Learned estimates of DFT results (not calculations).

According to ML-r2SCAN, Bi8Ga16SeS31 (space group P1) has a hole mass of 5 m_e. According to ML-r2SCAN, NpZn$_{2}$HgO$_{6}$ (space group P$\bar{1}$) has a hole mass of 8 m_e. According to ML-r2SCAN+rVV10, Na3ScBi2O6 (space group Imm2) has a hole mass of 0.8 m_e. According to ML-r2SCAN, ErNdS$_{3}$ (space group I4) has a hole mass of 0.7 m_e. At the ML-r2SCAN+rVV10 level, RuCs$_{2}$Br$_{4}$F$_{2}$ (space group C2/m) shows a hole mass of 4 m_e. According to ML-r2SCAN+rVV10, Al$_{3}$CdLiAs$_{4}$ (space group P$\bar{4}$3m) has a hole mass of 0.6 m_e. At the ML-r2SCAN+rVV10 level, Si$_{12}$H$_{8}$Br$_{2}$SnN$_{2}$ (space group C2/c) shows a hole mass of 1.5 m_e. According to ML-r2SCAN+rVV10, Ge$_{14}$H$_{24}$As$_{6}$Rb$_{2}$ (space group P$\bar{1}$) has a hole mass of 1.6 m_e. At the ML-r2SCAN+U level, Mn$_{2}$Ga$_{2}$O$_{7}$ (space group Fd$\bar{3}$m) shows a hole mass of 2.6 m_e. At the ML-r2SCAN+U level, VTaP$_{3}$O$_{11}$ (space group P1) shows a hole mass of 32 m_e. According to ML-r2SCAN+rVV10, Bi$_{4}$GeS$_{7}$ (space group Cm) has a hole mass of 0.8 m_e. At the ML-r2SCAN+rVV10 level, Mg$_{3}$Ca$_{2}$SrSb$_{2}$As$_{2}$ (space group P3m1) shows a hole mass of 0.4 m_e.